Machine-learning estimates for possibly hypothetical materials (not calculations).

We ran ML-r2SCAN+rVV10 on K2H6PbO6 in P-1 and found that its electron band mass is 0.63 mₑ.
We ran ML-r2SCAN+rVV10 on orthorhombic Br2 I1 O1 Rb5 in #71 and found that its electron band mass is 0.40 mₑ.
When rhombohedral Co1 Cr3 F3 S9 in #167 is calculated with ML-DFT-r2SCAN, the electron band mass is 3.5 mₑ.
When hexagonal Ga1 Li4 Nb1 O6 in #182 is calculated with ML-DFT-r2SCAN, the electron band mass is 1.73 mₑ.
We ran ML-DFT-r2SCAN on orthorhombic Be1 Fe2 Mg1 S4 in #59 and found that its electron band mass is 4.9 mₑ.
We ran ML-r2SCAN+U on tetragonal B1 Ca1 Cr1 O4 in #91 and found that its electron band mass is 3.5 mₑ.
We ran ML-HSE06 with spin-orbit coupling where it matters, over all directions on Sr3Y2O6 in I4/mmm (carriers: electrons) and found that its electron band mass is 0.62 mₑ.
When rhombohedral Ce2 Cs1 O12 P3 in #167 is calculated with ML-DFT-r2SCAN, the electron band mass is 48 mₑ.
When trigonal Ge1 Hf1 In2 Te6 in #147 is calculated with ML-r2SCAN+rVV10, the electron band mass is 0.44 mₑ.
When LiZn2InB2P2S10 in I-4 is calculated with ML-r2SCAN+rVV10, the electron band mass is 1.21 mₑ.
When monoclinic Co1 Mn2 O4 Si1 in #8 is calculated with ML-r2SCAN+U, the electron band mass is 0.62 mₑ.
When monoclinic Ge1 Mg1 O6 W1 in #15 is calculated with ML-DFT-r2SCAN, the electron band mass is 1.32 mₑ.